Learned estimates of DFT results for known or invented materials (not simulated directly)

At the ML-r2SCAN meta-GGA level, LaRuGa₄ in Pmma, no. 51 shows an interband part of Im ε(ω) at a photon energy of 1.5 eV of 24.5. According to ML-r2SCAN meta-GGA, WCo₅ in P6̄2m, no. 189 has an interband part of Im ε(ω) at a photon energy of 1.5 eV of 39.7. According to ML-r2SCAN meta-GGA, Cu15CoGa4 in P4/mmm has an interband part of Im ε(ω) at a photon energy of 1.5 eV of 15.8. According to ML-r2SCAN meta-GGA, Ba₂Sn₃Bi₃Sb₉ in F4̄3m, no. 216 has an interband part of Im ε(ω) at a photon energy of 1.5 eV of 23.3. According to ML-r2SCAN meta-GGA, LaPd6Si3 in P63mc has an interband part of Im ε(ω) at a photon energy of 1.5 eV of 22.4. At the ML-r2SCAN meta-GGA level, Y7Zn4Cu4Pt14Rh in Immm shows an interband part of Im ε(ω) at a photon energy of 1.5 eV of 29.2. At the ML-r2SCAN meta-GGA level, La3Hf3Cu3Si6Mo2 in P-3m1 shows an interband part of Im ε(ω) at a photon energy of 1.5 eV of 23.2. At the ML-r2SCAN meta-GGA level, Mg₄Cu₃Bi in R3̄m, no. 166 shows an interband part of Im ε(ω) at a photon energy of 1.5 eV of 31.9.